Surrogate-model predictions

According to estimated r2SCAN+rVV10, Fd3̄m LuIr₂ (100) on top of R3̄c Ti₂O₃ (011̄2) has a separation work of 2.95 J m-2.

At the estimated r2SCAN+rVV10 level, Pm3̄m YPt₃ (110) on top of P4̄2₁c Pd₄S (100) shows a separation work of 3.5 J m-2.

At the estimated r2SCAN+rVV10 level, Fm3̄m NiSi₂ (111) on top of P4/mcc TaTe₄ (100) shows a separation work of 0.64 J m-2.

According to estimated r2SCAN+rVV10, P6₃/mmc AuSn (0001) on top of R3̄m KErTe₂ (0001) (remark: this method failed a lab check: work of separation) has a separation work of 0.66 J m-2.